CoNAl (Cmmm) | ML-r²SCAN | magnetization M: 0.001 Bohr magnetons per atom